Estimated by a model fitted to DFT

- interface between Bi(0001) and CrB-structured TaB(101): ML-r2SCAN+rVV10 (remark: this method has passed no lab check, and failed one on pairs that react) reversible work per unit area to separate the interface into two free surfaces 1.51 J/m2
- cubic NbN(100) deposited on CaCrO4(110): ML-r2SCAN+rVV10 (remark: this method failed a lab check: work of separation) work per unit area to separate the interface into two free surfaces 1.36 J/m2
- KZnF3(110) deposited on CdSnP2(100): ML-r2SCAN+rVV10 work per unit area to separate the interface into two free surfaces 0.62 J/m2
- ZrW2(111) deposited on W2C(010): ML-r2SCAN+rVV10 work per unit area to separate the interface into two free surfaces 5.69 J/m2
- TmIn3(110) deposited on TaSi2(10-10): ML-r2SCAN+rVV10 work per unit area to separate the interface into two free surfaces 2.76 J/m2
- Pt(100) deposited on CrB(111): ML-r2SCAN+rVV10 work per unit area to separate the interface into two free surfaces 4.68 J/m2
- ErMg(110) deposited on CdTe(110): ML-r2SCAN+rVV10 (remark: this method failed a lab check: work of separation) work per unit area to separate the interface into two free surfaces 1.62 J/m2
- SnTe(110) deposited on La2Zr2O7(110): ML-r2SCAN+rVV10 work per unit area to separate the interface into two free surfaces 0.47 J/m2
- Au(111) deposited on BaMg2Bi2(0001): ML-r2SCAN+rVV10 (remark: this method failed a lab check: work of separation) work per unit area to separate the interface into two free surfaces 1.36 J/m2
- F-43m SiGe(110) on F-43m AlAs(100): ML-r2SCAN+rVV10 work per unit area to separate the interface into two free surfaces 2.1 J/m2
- Pr(0001) deposited on TaSb2(10-1): ML-r2SCAN+rVV10 work per unit area to separate the interface into two free surfaces 2.08 J/m2
- I4/mmm ZrAl3(001) on I4/m Zr5Te4(100): ML-r2SCAN+rVV10 work per unit area to separate the interface into two free surfaces 0.87 J/m2
- ScSb(100) deposited on YCu5(10-10): ML-r2SCAN+rVV10 work per unit area to separate the interface into two free surfaces 1.7 J/m2
- I4/mmm NbPd3(001) on I-43d Y2C3(100): ML-r2SCAN+rVV10 work per unit area to separate the interface into two free surfaces 2.88 J/m2
- Fm-3m TaC(100) on I-42m Cu2HgSiTe4(001): ML-r2SCAN+rVV10 (remark: this method failed a lab check: work of separation) work per unit area to separate the interface into two free surfaces 1.11 J/m2
- I41md NbP(001) on F-43m CuI(110): ML-r2SCAN+rVV10 (remark: this method failed a lab check: work of separation) work per unit area to separate the interface into two free surfaces 1.86 J/m2
- Ag(111) deposited on RbI(110): ML-r2SCAN+rVV10 (remark: this method failed a lab check: work of separation) work per unit area to separate the interface into two free surfaces 0.39 J/m2
- Hf(10-10) deposited on SrMg2As2(10-11): ML-r2SCAN+rVV10 (remark: this method failed a lab check: work of separation) work per unit area to separate the interface into two free surfaces 1.62 J/m2
- I4/mcm Ta5Si3(101) on P21/m MoTe2(001): ML-r2SCAN+rVV10 work per unit area to separate the interface into two free surfaces 1.65 J/m2
- rhombohedral CuAlO2(01-12) deposited on SnF4(001): ML-r2SCAN+rVV10 work per unit area to separate the interface into two free surfaces 0.62 J/m2
- R-3c LaCuO3(11-20) on Cmcm ScSi(010): ML-r2SCAN+rVV10 work per unit area to separate the interface into two free surfaces 4.04 J/m2
- Ru(10-10) deposited on RuO2(100): ML-r2SCAN+rVV10 work per unit area to separate the interface into two free surfaces 3.13 J/m2
- SrSe(100) deposited on SiO2(001) (P41212): ML-r2SCAN+rVV10 work per unit area to separate the interface into two free surfaces 1.16 J/m2
- Cu3Al(100) deposited on monoclinic HfO2(10-1): ML-r2SCAN+rVV10 (remark: this method failed a lab check: work of separation) work per unit area to separate the interface into two free surfaces 1.37 J/m2
- TiRe(110) deposited on Re(0001): ML-r2SCAN+rVV10 work per unit area to separate the interface into two free surfaces 5.89 J/m2
- TaSi2(10-10) deposited on LaLuO3(100): ML-r2SCAN+rVV10 (remark: this method failed a lab check: work of separation) work per unit area to separate the interface into two free surfaces 1.99 J/m2
- Ba4Sb2O(001) deposited on CaTiO3(010): ML-r2SCAN+rVV10 work per unit area to separate the interface into two free surfaces 0.96 J/m2
- Y2C(0001) deposited on TaSb2(20-1): ML-r2SCAN+rVV10 work per unit area to separate the interface into two free surfaces 2.64 J/m2
- YSe(100) deposited on Rb2O(100): ML-r2SCAN+rVV10 (remark: this method failed a lab check: work of separation) work per unit area to separate the interface into two free surfaces 0.23 J/m2
- YSb(100) deposited on BaAg2(011): ML-r2SCAN+rVV10 work per unit area to separate the interface into two free surfaces 0.88 J/m2
- Pt2Si3(0001) deposited on TaTe4(100): ML-r2SCAN+rVV10 work per unit area to separate the interface into two free surfaces 1.02 J/m2
- AlAs(110) deposited on orthorhombic SrZrO3(001): ML-r2SCAN+rVV10 work per unit area to separate the interface into two free surfaces 1.88 J/m2